In0.1875Al0.6875Ga0.125As/In0.125Al0.875P on InP(001) was studied in ML-HSE06 + spin-orbit coupling (remark: this method failed a lab check), where its conduction band offset (In0.125Al0.875P relative to In0.1875Al0.6875Ga0.125As) equals -0.41 eV. the AlAs1−xSbx (x = 0.6875)/MgS0.5625Se0.125Te0.3125 heterojunction grown on GaSb(001) was studied in ML-HSE06 + spin-orbit coupling (remark: this method failed a lab check), where its conduction band offset (MgS0.5625Se0.125Te0.3125 relative to AlAs0.3125Sb0.6875) equals 0.02 eV. Within ML-HSE06 + spin-orbit coupling, the GaAs/HgxZn1−xSe (x = 0.0625) heterojunction grown on Al0.125Ga0.875As0.75Sb0.25(001) (remark: this method failed a lab check) is found to have a conduction band offset (Hg0.0625Zn0.9375Se relative to GaAs) of 0.11 eV. the In0.5Al0.375Ga0.125As0.125P0.875/Al0.1875Ga0.8125As0.5P0.5 heterojunction grown on In0.375Ga0.625As(001) was studied in ML-HSE06 + spin-orbit coupling (remark: this method failed a lab check), where its conduction band offset (Al0.1875Ga0.8125As0.5P0.5 relative to In0.5Al0.375Ga0.125As0.125P0.875) equals -0.13 eV.